1. Cs5TaO4F2 (Amm2, No. 38), at 300 K: ML-r2SCAN meta-GGA kL (no isotope scattering) 0.5 W/(m·K)
2. CdAsP (C2), at 300 K: ML-r2SCAN meta-GGA kL (no isotope scattering) 4 W/(m·K)
3. Ba3Fe2O6 (P21/c, No. 14): ML-r2SCAN meta-GGA isotopically pure average lattice thermal conductivity at room temperature (r2SCAN, BTE) 1.9 W/(m·K)
4. TlNb3O8 (C2/m): ML-r2SCAN meta-GGA isotopically pure average lattice thermal conductivity at room temperature (r2SCAN, BTE) 1.4 W/(m·K)
5. Tl3Ni2GeAu3S7 (I4/mmm, No. 139), at 300 K: ML-r2SCAN meta-GGA kL (no isotope scattering) 0.5 W/(m·K)
6. AgIO3 (R3c, No. 161), temperature: 300: ML-r2SCAN meta-GGA isotopically pure average lattice thermal conductivity at room temperature (r2SCAN, BTE) 0.9 W/(m·K)
7. BaDyAgSe3 (Cc), at 300 K: ML-r2SCAN meta-GGA kL (no isotope scattering) 1.0 W/(m·K)
8. CaSn2S3 (Pnma): ML-r2SCAN meta-GGA isotopically pure average lattice thermal conductivity at room temperature (r2SCAN, BTE) 1.5 W/(m·K)
9. La2TiO5 (Cmc21, No. 36): ML-r2SCAN meta-GGA isotopically pure average lattice thermal conductivity at room temperature (r2SCAN, BTE) 2.4 W/(m·K)
10. Cs2Ag2TiS4 (P42/mcm), at 300 K: ML-r2SCAN+rVV10 kL (no isotope scattering) 1.0 W/(m·K)
11. Mg4PtO6 (R-3c, No. 167): ML-r2SCAN meta-GGA isotopically pure average lattice thermal conductivity at room temperature (r2SCAN, BTE) 5 W/(m·K)
12. Zr4Tl3TeBr2Cl9 (P31, No. 144), temperature: 300: ML-r2SCAN+rVV10 isotopically pure average lattice thermal conductivity at room temperature (r2SCAN, BTE) 0.5 W/(m·K)